Estimated by a model fitted to DFT

PaIr3 (111)/CaS (100) interface | ML-estimated r2SCAN+rVV10 (remark: this method failed a lab check: work of separation) | work of separation 1.35 J/m²
tetragonal MoO2 (101)/KCl (110) interface | ML-estimated r2SCAN+rVV10 (remark: this method failed a lab check: work of separation) | work of separation 0.74 J/m²
Ta2C (01-11)/CuBSe2 (110) interface | ML-estimated r2SCAN+rVV10 (remark: this method failed a lab check: work of separation) | work of separation 1.95 J/m²
Cmcm SrSn(001) on Fddd TiGe2(111) | ML-estimated r2SCAN+rVV10 | work of separation 1.27 J/m²
BAs (110)/cubic CdS (110) interface | ML-estimated r2SCAN+rVV10 | work of separation 0.75 J/m²
Pm-3m RuAl(110) on Pmmn Cu3Al(001) | ML-estimated r2SCAN+rVV10 | work of separation 3.86 J/m²
TaBO4 (110)/Ba3In2O6 (001) interface | ML-estimated r2SCAN+rVV10 | work of separation 1 J/m²
Mg (10-11)/Cu3Au (100) interface | ML-estimated r2SCAN+rVV10 | work of separation 2.52 J/m²
TiB2 (10-12)/BaB2O4 (11-20) interface | ML-estimated r2SCAN+rVV10 (remark: this method failed a lab check: work of separation) | work of separation 1.3 J/m²
Pmmn Cu3Al(100) on P6/mmm YbSi2(11-21) | ML-estimated r2SCAN+rVV10 | work of separation 2.33 J/m²
B-terminated ZrB2 (0001) (aluminium diboride type) covered by Pt (111) | ML-estimated r2SCAN+rVV10 (remark: this method has passed no lab check, and failed one on pairs that react) | work of separation 4.69 J/m²
Na (100)/V3S (110) interface | ML-estimated r2SCAN+rVV10 | work of separation 0.95 J/m²
Au (110)/Ag2BaSnSe4 (001) interface | ML-estimated r2SCAN+rVV10 (remark: this method failed a lab check: work of separation) | work of separation 1.01 J/m²
P-62m TaN(10-11) on I4/mcm CoSn2(100) | ML-estimated r2SCAN+rVV10 | work of separation 1.68 J/m²
PrMg (110)/Ta2B (001) interface | ML-estimated r2SCAN+rVV10 | work of separation 2.89 J/m²
SiO2 (001) (α-cristobalite structure) covered by Zr (0001) | ML-estimated r2SCAN+rVV10 (remark: this method failed a lab check: a work of adhesion's change between two substrates) | work of separation 3.17 J/m²
Pa-3 FeS2(100) on Pnma SrHfO3(010) | ML-estimated r2SCAN+rVV10 | work of separation 0.67 J/m²
ZrTe (10-10)/tetragonal YSi2 (001) interface | ML-estimated r2SCAN+rVV10 | work of separation 0.96 J/m²
Fm-3m YSb(100) on Fm-3m Au(100) | ML-estimated r2SCAN+rVV10 | work of separation 1.74 J/m²
NbP (101)/SrSe (100) interface | ML-estimated r2SCAN+rVV10 (remark: this method failed a lab check: work of separation) | work of separation 0.78 J/m²
I4/mmm In(001) on F-43m TbNiSb(110) | ML-estimated r2SCAN+rVV10 (remark: this method failed a lab check: work of separation) | work of separation 1.41 J/m²
R-3m YOF(01-12) on P21/c BaO2H2(001) | ML-estimated r2SCAN+rVV10 | work of separation 1.03 J/m²
Ti (0001)/SrF2 (110) interface | ML-estimated r2SCAN+rVV10 (remark: this method failed a lab check: work of separation) | work of separation 0.85 J/m²
TbMg (110)/ScSi (010) interface | ML-estimated r2SCAN+rVV10 | work of separation 1.88 J/m²
AlB2 (10-11)/CoGa3 (001) interface | ML-estimated r2SCAN+rVV10 | work of separation 2.87 J/m²
Zr5Si3 (0001)/BaMoO4 (001) interface | ML-estimated r2SCAN+rVV10 (remark: this method failed a lab check: work of separation) | work of separation 1.6 J/m²
I4/mcm Hf2Si(101) on Pmmn Cu3Sn(001) | ML-estimated r2SCAN+rVV10 | work of separation 2.92 J/m²
Al (100)/Ca (100) interface | ML-estimated r2SCAN+rVV10 | work of separation 1.68 J/m²
IrO2 (101)/SrMg2N2 (10-11) interface | ML-estimated r2SCAN+rVV10 (remark: this method failed a lab check: work of separation) | work of separation 2.5 J/m²
Er (0001)/TaB2 (10-11) interface | ML-estimated r2SCAN+rVV10 | work of separation 3.51 J/m²
I4/mmm WSi2(001) on F-43m ScNiBi(110) | ML-estimated r2SCAN+rVV10 (remark: this method failed a lab check: work of separation) | work of separation 2.41 J/m²
MgPd (110)/CaBr2 (010) interface | ML-estimated r2SCAN+rVV10 (remark: this method failed a lab check: work of separation) | work of separation 0.47 J/m²